N2H8SCl6 — ML-estimated refractive index: 1.76